| compound | symmetry | case | functional | remark | result |
|---|---|---|---|---|---|
| Ag2AlCl5 | Cmcm | - | ML-DFT-r2SCAN | - | effective mass of electrons 0.43 m_0 |
| amorphous Mg-Nb-O (cation ratio Mg:Nb = 87:13) | - | - | ML-r2SCAN+rVV10 | a learned potential made the glass | Young's modulus E 122 GPa |
| Hf5Al2C3 (hafnium aluminum carbide) | R-3m | - | ML-DFT-r2SCAN | - | room-temperature resistivity 18.8 μΩ cm |
| Hg2NbVO6 (mercury niobium vanadium oxide) | P1 | - | ML-DFT-r2SCAN | - | formation energy from the elements -1.98 eV per atom |
| LiTaCoGa intermetallic | F-43m | - | ML-DFT-r2SCAN | - | effective mass of electrons 1.16 m_0 |
| Cd2Sr11Si2Sb6 | P-3m1 | (0001) surface plane, from the bulk band edges | ML-DFT-HSE06 | - | ionization potential (IP) 2.93 eV |
| CsNaP3 (cesium sodium phosphide) | Fmmm | - | ML-DFT-r2SCAN | - | m_h 0.78 m_0 |
| Zn3La2I9Br2 | R3 | - | ML-DFT-r2SCAN | - | bulk elastic modulus 9.3 GPa |